Machine-learning estimates, not calculations

polar orthorhombic HfO2, aluminum substituting for hafnium next to an oxygen interstitial; surrogate HSE06; fixed-charge binding energy for Al_Hf(-1) + O_i(0) → Al_Hf–O_i(-1): 0.65 eV
h-BN (P63/mmc), nearest-neighbor pair of oxygen substituting for nitrogen and iron on the boron site; surrogate HSE06; complex binding energy for total charge -1: 2.43 eV
wurtzite GaN, Y on Ga's site next to interstitial Be; ML-predicted HSE06; pair binding energy for a Fermi level at mid-gap: 0.37 eV
diamond cubic Si, Se occupying one Si site immediately neighbouring substitutional Sb on the Si site; ML-predicted HSE06; binding energy (positive if they attract) (Fermi level at the conduction band's bottom): 0.78 eV